Estimates, from a fitted model

Each compound, then its ML-estimated thermal conductivity [W/mK]
MgH0.92F1.08, 8.5
MgZn6S7, 5.7
SnNbSb, 7.2
LiRbI2, 0.75
Sr4ErB3O10 (Cm), 1.59
CsLaBeTe3, 0.86
In4H9F2Ge (P-1), 1.54
Ge0.14Pb0.86Se0.9S0.1, 0.62
Be0.7Mn0.3S, 7.6
MgBiPbS3F (P4/nmm), 0.91
Y4Ti(TeO)4, 1.82
TmNiAs, 5.4
Cs3VSe4, 0.61
Eu3Sn2P4, 1.69
Ho3Al5O12, 9.3
Co0.6Hg0.4Re2O8, 1.87